ML-DFT (r2SCAN) gives a single aluminum impurity atom in beta-Ca an impurity solution energy relative to its pure element of 0.0 eV.

ML-DFT (r2SCAN) predicts that KNaCuV2O7 in P-1, triclinic has a shear modulus of 25 GPa.

ML-r2SCAN+rVV10 predicts that the (001) surface of Ba6Au2Al intermetallic in Fmmm, orthorhombic has a work function Φ of 2.6 eV.

ML-r2SCAN+rVV10 gives K3AgSn3S8 in P4/nbm an average electron effective mass of 0.5 m_e.

ML-DFT (r2SCAN) predicts that amorphous Se59Al35Zn6 oxide (remark: a learned potential made the glass) has a dielectric constant κ (static) of 7.3.

ML-DFT (r2SCAN) gives TaInI2O9 in Pnc2, orthorhombic an average electron effective mass of 1.0 m_e.

ML-r2SCAN+rVV10 gives a C16H12F3NO4S(-111) slab in P-1, triclinic (from the bulk band edges) an ionization energy of 6.0 eV.

ML-hybrid DFT (HSE06) gives amorphous As69Ta31 oxide (remark: a learned potential made the glass) a predicted Eg including tail states of 4.5 eV.

ML-DFT (r2SCAN) predicts that the (10-14) surface of Ru3Ga2 intermetallic in R-3m, rhombohedral has a surface energy γ of 1.7 J m-2.

ML-r2SCAN+rVV10 predicts that ML BiOBr/Rh(110) has an ideal work of separation (unrelaxed) of 0.8 J m-2.

ML-r2SCAN+rVV10 with HSE06 band edges gives ZrSiO4(100) [I4_1/amd] covered by TaSe3(001) [P2_1/m] (remark: this method failed a lab check) a Schottky barrier to the conduction band of 3.0 eV.

ML-r2SCAN+U predicts that a LaMg2Mn2Ga3O12(100) slab in Ibam, orthorhombic (from the bulk band edges) has an ionization energy of 6.4 eV.